Throughout this document, values are a machine-learned model's estimates of what the named functional would produce, not calculations or measurements. Some random noise has been added.

We consider the S_i defect located at the Ge(001)/ErSi boundary (remark: an idealized interface), for which the ML-predicted r2SCAN interfacial dopant segregation energy is -2.7 eV.
With ML-predicted r2SCAN, the relaxed separation energy per unit area for the Mg(0001)/LaB6(111) (calcium hexaboride structure) interface with 13.4 atoms of F per square nanometre (remark: not checked against measurements) is 0.63 J/m².
In the ML-predicted HSE06 description of the 1NN complex of interstitial Ni with Te occupying one Ge site in Ge (remark: all defects neutral), the pairwise binding energy is 0.1 eV.
Within the ML-predicted r2SCAN approximation, the segregation energy for the amorphous La0.8Si0.2O1.6/Si(001) heterointerface hosting Ge at a site normally held by Si (remark: an idealized interface; a learned potential made the glass) takes the value about 0.1 eV.
For the work of separation (relaxed, with the impurity staying on whichever surface gives the lower energy) of the TiN(001)/CaF2(110) (fluorite structure) interface after the addition of Cl at 6.0 atoms per nm² (remark: this method failed a lab check: a work of adhesion's change between two substrates), ML-predicted r2SCAN+rVV10 yields 0.8 J/m².
If ML-predicted HSE06 is used for the vacancy-centred GaSe3V cluster in germanium, the resulting overall cluster binding energy (all species neutral, positive when more stable than the fully separated parts) is 7.0 eV.
What does ML-predicted HSE06 give for the neutral-pair binding energy of the N-on-O substitution adjacent to one Zr atom in place of a host Si atom in hafnon, HfSiO4? -0.3 eV.
Turning to the Sb/Si(110) heterointerface hosting Se substituting for Si (remark: an idealized interface), the ML-predicted r2SCAN segregation energy (dopant energy at the best interface site minus that inside the semiconductor) amounts to -1.5 eV.
ML-predicted r2SCAN predicts the segregation energy per atom (most stable interface position minus a position inside the semiconductor) for interstitial Au at the Si(001) face beneath a layer of amorphous Ta0.7La0.3O2.2 (remark: an idealized interface; a learned potential made the glass) to be -0.99 eV.
ML-predicted r2SCAN | Cu at an interstitial site at the Zr5Te4/Si(001) interface (remark: an idealized interface) | interfacial dopant segregation energy | -2.4 eV
As for the vanadium interstitial with the Ge-on-Si substitution as its nearest neighbour in Si, the defect binding energy (pair and separate parts all uncharged, positive means bound) with ML-predicted HSE06 comes out at about 0.4 eV.
The relaxed separation work (lower of the values for leaving the impurity on the film or on the substrate) that ML-predicted r2SCAN+rVV10 assigns to Nb(110) bonded to HfO2(-111) (baddeleyite structure) with Cr at an areal density of 11.5 nm^-2 in between (remark: this method failed a lab check: a work of adhesion's change between two substrates) is 1.93 J/m².
System: the Ag interstitial added to the CV complex in Ge (remark: all defects neutral); functional: ML-predicted HSE06; stepwise interstitial binding energy: about 4.1 eV.
Checked the ML-predicted r2SCAN+rVV10 work of separation (relaxed separated slabs minus the joined interface, per unit area, with the impurity on its preferred side) for the interface between Mo(110) and ScB2(10-11) (aluminium diboride structure) containing Cl at a dose of 4.8e14 cm^-2 (remark: this method has passed no lab check, and failed one on pairs that react) and got 0.5 J/m².
The ML-predicted HSE06 pair stabilization energy (energy saved by combining two neutral defects into a neutral complex) for a complex of the Co interstitial and an extra O atom between lattice sites at nearest-neighbour separation in germanium is 0.47 eV.
System: an interface holding an amount of Cl equivalent to 1/2 ML between Mo(110) and LaScO3(001) (orthorhombic perovskite structure) (remark: this method failed a lab check: a work of adhesion's change between two substrates); functional: ML-predicted r2SCAN+rVV10; separation energy per unit area (after relaxation, impurity kept on the side that minimizes the energy): 0.5 J/m2.
In the case of an interface holding S at 11.3 atoms per nm² between Au(001) and TaN-ended ε-Fe2N-type Ta2N(10-11) (remark: not checked against measurements), the relaxed work of separation (impurity left on the energetically preferred surface) from ML-predicted r2SCAN is 0.51 J/m².
